{"formula": "InSiO₃", "sg": "P2₁, monoclinic", "xc": "ML-r2SCAN+rVV10, without spin-orbit coupling, over all directions", "average electron effective mass [mₑ]": 1.51}
{"formula": "Pb₃Mn₂Nb(PO₄)₆", "sg": "P1, triclinic", "xc": "ML-r2SCAN+U", "average electron effective mass [mₑ]": 5.8}
{"formula": "BaZnMgSe₃", "sg": "P-1, triclinic", "xc": "ML-r2SCAN+rVV10", "average electron effective mass [mₑ]": 0.42}
{"formula": "NaTl₂ClF₂", "sg": "P2₁/m, monoclinic", "xc": "ML-r2SCAN+rVV10", "average electron effective mass [mₑ]": 0.64}
{"formula": "Gd₂O₂(CN₂)", "sg": "P-3m1, trigonal", "xc": "ML-r2SCAN", "average electron effective mass [mₑ]": 2.24}
{"formula": "Ba₂Mn₂SnO₈", "sg": "C2/m, monoclinic", "xc": "ML-r2SCAN+U", "average electron effective mass [mₑ]": 3.9}
{"formula": "H13C8N5Cl2", "sg": "Fddd", "xc": "ML-r2SCAN+rVV10", "average electron effective mass [mₑ]": 3.8}
{"formula": "Zr₃Mn₂Hg₃F₂₂", "sg": "Amm2, orthorhombic", "xc": "ML-r2SCAN+U", "average electron effective mass [mₑ]": 0.72}
{"formula": "Ra₂LiHfPN₂O₄", "sg": "Cmc2₁, orthorhombic", "xc": "ML-r2SCAN+rVV10", "average electron effective mass [mₑ]": 0.84}
{"formula": "Sr₂BiAlS₅", "sg": "Cmc2₁, orthorhombic", "xc": "ML-r2SCAN+rVV10", "average electron effective mass [mₑ]": 0.63}
{"formula": "HfMg3Si2PbO13", "sg": "C2", "xc": "ML-r2SCAN", "average electron effective mass [mₑ]": 1.30}
{"formula": "Rb₂Na₂MgGe₂Se₇", "sg": "P-43m, cubic", "xc": "ML-r2SCAN+rVV10, without spin-orbit coupling, over all directions", "average electron effective mass [mₑ]": 0.49}
{"formula": "Ba₃Ca₃As₂P₄O₂₁", "sg": "Pnma, orthorhombic", "xc": "ML-r2SCAN", "average electron effective mass [mₑ]": 0.79}
{"formula": "KPaSb2", "sg": "R-3m", "xc": "ML-r2SCAN+rVV10", "average electron effective mass [mₑ]": 9.5}
{"formula": "Ca₃Si₉As₃₆C", "sg": "R3m, rhombohedral", "xc": "ML-r2SCAN", "average electron effective mass [mₑ]": 0.36}
{"formula": "PbHfSe3", "sg": "Pnma", "xc": "ML-r2SCAN", "average electron effective mass [mₑ]": 0.75}